# Machine-learning estimates for materials that may not exist (not simulated directly)

At the ML-r2SCAN+rVV10 level, Ta2CLu2 (space group P-3m1) shows a cohesive energy with spin-orbit coupling of 6.7 eV/atom.
According to ML-r2SCAN, Mg2Pd8Sn (space group C2/m) has a cohesive energy with spin-orbit coupling of 4.1 eV/atom.
According to ML-r2SCAN, Ca2PbInO6 (space group P21/c) has a cohesive energy with spin-orbit coupling of 4.5 eV/atom.
At the ML-r2SCAN+rVV10 level, Cs3KZr2H12O12 (space group P-1) shows a cohesive energy with spin-orbit coupling of 4.4 eV/atom.
According to ML-r2SCAN, WMo3Ta4 (space group Pmmm) has a cohesive energy with spin-orbit coupling of 7.1 eV/atom.
At the ML-r2SCAN+rVV10 level, CsK3Pd2Rh4Se12 (space group C2/m) shows a cohesive energy with spin-orbit coupling of 3.8 eV/atom.
At the ML-r2SCAN level, PbCu2SiS4 (space group P3221) shows a cohesive energy with spin-orbit coupling of 3.8 eV/atom.
At the ML-r2SCAN level, MgMnRhAl (space group F-43m) shows a cohesive energy with spin-orbit coupling of 4.0 eV/atom.
According to ML-r2SCAN+rVV10, SrLaCuTeS2 (space group Cmcm) has a cohesive energy with spin-orbit coupling of 4.8 eV/atom.
At the ML-r2SCAN level, Sr3Nb2As4 (space group Pnma) shows a cohesive energy with spin-orbit coupling of 4.3 eV/atom.
According to ML-r2SCAN, BaMg2RhIn (space group I4mm) has a cohesive energy with spin-orbit coupling of 3.0 eV/atom.
At the ML-r2SCAN level, YTi2Ni9 (space group P4/mmm) shows a cohesive energy with spin-orbit coupling of 4.9 eV/atom.
At the ML-r2SCAN level, Au2NbFe (space group F-43m) shows a cohesive energy with spin-orbit coupling of 4.5 eV/atom.
At the ML-r2SCAN level, Nb4Fe3Mo (space group Pmmm) shows a cohesive energy with spin-orbit coupling of 5.6 eV/atom.
According to ML-r2SCAN, PmUGa2Sn (space group P-1) has a cohesive energy with spin-orbit coupling of 4.0 eV/atom.
According to ML-r2SCAN+rVV10, Hg(SeO3)F (space group P21/c) has a cohesive energy with spin-orbit coupling of 3.0 eV/atom.
According to ML-r2SCAN, Ba2LaGa4Ca3 (space group P-4m2) has a cohesive energy with spin-orbit coupling of 2.9 eV/atom.
At the ML-r2SCAN level, Ba4CaGa2Sb4O16 (space group P-1) shows a cohesive energy with spin-orbit coupling of 4.9 eV/atom.
According to ML-r2SCAN, Bi2TiS5 (space group Pnma) has a cohesive energy with spin-orbit coupling of 3.6 eV/atom.
At the ML-r2SCAN level, Mn2AgSi4 (space group R-3m) shows a cohesive energy with spin-orbit coupling of 4.0 eV/atom.
According to ML-r2SCAN, BaGeB12 (space group Fm-3m) has a cohesive energy with spin-orbit coupling of 5.9 eV/atom.
According to ML-r2SCAN, TaCoNiPd (space group Pmmm) has a cohesive energy with spin-orbit coupling of 5.4 eV/atom.
According to ML-r2SCAN, HfSnGa (space group Cmcm) has a cohesive energy with spin-orbit coupling of 4.3 eV/atom.
According to ML-r2SCAN, AlAu5Mg2 (space group Pbam) has a cohesive energy with spin-orbit coupling of 3.6 eV/atom.
At the ML-r2SCAN level, Mg5Al2Sn2 (space group Cmce) shows a cohesive energy with spin-orbit coupling of 2.4 eV/atom.
At the ML-r2SCAN level, Y3Pt8In (space group R3m) shows a cohesive energy with spin-orbit coupling of 5.6 eV/atom.
At the ML-r2SCAN level, CsRbV2PbO8 (space group C2/m) shows a cohesive energy with spin-orbit coupling of 4.9 eV/atom.
At the ML-r2SCAN level, Hf4ZrGe (space group C2/m) shows a cohesive energy with spin-orbit coupling of 5.8 eV/atom.
At the ML-r2SCAN+rVV10 level, Ba3Cu6Ge3Te2Se9S (space group P-1) shows a cohesive energy with spin-orbit coupling of 3.9 eV/atom.
At the ML-r2SCAN+rVV10 level, Li2Sr2AsP (space group P-6m2) shows a cohesive energy with spin-orbit coupling of 3.5 eV/atom.
According to ML-r2SCAN, Sr2Pd3Ge5 (space group Ibam) has a cohesive energy with spin-orbit coupling of 4.1 eV/atom.
At the ML-r2SCAN level, Hf4Fe5Zn (space group P4/mmm) shows a cohesive energy with spin-orbit coupling of 4.9 eV/atom.